Approximate values: calculated results with some random noise added.

For the energy at the Ge site in bulk Si0.75Ge0.25 relative to the main interface site of the Si/Si0.75Ge0.25(001) heterostructure with Zn replacing an interfacial Ge or Si atom (areal density 1.66 × 10¹⁴ cm⁻²) (remark: the alloy is an ordered stand-in), approximate r2SCAN yields 0.04 eV.
In the approximate r2SCAN description of V_Mg–Ga_Mg in MgO, the trap level E_t − E_v (+/0) is 0.02 eV.
Turning to V_O–Al_Zn in InGaZnO4 (P2/m, modeled as an ordered alloy), the approximate r2SCAN metastable trap level E_t − E_v (3+/2+) amounts to about 1.62 eV.
Q: What is the approximate r²SCAN (Ansatz, on a learned potential's structure, coarse mesh) average segregation energy per defect for the Ru(10-12) GB with O_i at site 1? A: about -2.05 eV.
Question: For Cu migration by the vacancy mechanism in TiN (Fm-3m, rock-salt, on Ti's site, paired with a vacancy of Ti), what is the energy barrier for three-dimensional migration in approximate r2SCAN? Answer: 3.1 eV.
For ZrSiS/ML PdSe2 (remark: this method failed a lab check: a barrier's change between two contacts, against spectra), approximate r²SCAN+rVV10 with HSE06 band edges gives the p-type barrier height as about 1.2 eV.
For the Cu Σ11(113) grain boundary with O at interstitial site 1 and C substituted at the loose site, approximate r2SCAN gives the average segregation energy per defect as about -0.86 eV.
Based on approximate HSE06, the energy at the Ge site in bulk Si0.25Ge0.75 relative to the main interface site for the Ge/Si0.25Ge0.75(001) heterojunction with an interfacial Ge or Si atom replaced by S (areal density 1.59 × 10¹⁴ cm⁻²) (remark: the alloy is an ordered stand-in) is estimated at 0.04 eV.
Approximate r2SCAN predicts the work of separation with slabs frozen at the interface geometry for the La3Zr/amorphous Al2O3 interface (remark: a learned potential made the glass) to be about 2.90 J m-2.
Our approximate HSE06 estimate of the segregation energy from bulk InP for F as an interstitial at the interface of In0.5Ga0.5As on InP(001) (1.43×10¹⁴ per cm²) is about -0.2 eV.
Q: What is the approximate HSE06 binding energy (energy released on pairing) for Fermi energy at the conduction band edge for P_S–N_S in molybdenite (MoS2) (P63/mmc) (remark: N_S–P_S(-2) has its parts in two layers)? A: about 0.14 eV.
The approximate PBE0 value of the trap level E_t − E_v (+/-) for Ga vacancy in beta-Ga2O3 (C2/m) (remark: v_Ga(+1) can rearrange into a lower defect; the host may rearrange around v_Ga(+1); v_Ga can rearrange into a lower defect) is 2.28 eV.
The energy barrier for three-dimensional migration obtained with approximate r2SCAN for migration of the hydrogen interstitial in GaP (charge state -1) is 1.01 eV.
The approximate r2SCAN result for the energy barrier for three-dimensional migration of indium-vacancy-assisted migration of indium-site yttrium in In2O3 (Ia-3, bixbyite, charge state -3) is 2.52 eV.
According to approximate HSE06, the binding energy (energy released on pairing) for V_As[+] + V_Ga[-] → (V_As-V_Ga)[0] for V_Ga–V_As in CuAu-I ordered InGaAs2 (P-4m2, modeled as an ordered alloy) (remark: v_Ga can rearrange into a lower defect) equals about 1.76 eV.
Approximate HSE06 puts the trap level E_t − E_v (8+/6+) for V_O–C_O in ferroelectric orthorhombic HfO2 (remark: the host may rearrange around C_O–v_O(+8); C_O–v_O(+8) may not be converged; the host may rearrange around C_O–v_O(+6); C_O–v_O(+6) may not be converged) at 1.30 eV.
Q: What is the approximate HSE06 + SOC electron barrier from the first layer into the second layer for Al0.1875Ga0.8125As0.75P0.25/In0.3125Al0.6875As0.6875P0.3125 on GaAs(001)? A: -0.13 eV.
As for Mg on Sc's site next to Si on Sc's site in cubic Sc2O3 (Ia-3), the trap level E_t − E_v (0/2-) with approximate PBE0 comes out at about 5.6 eV.
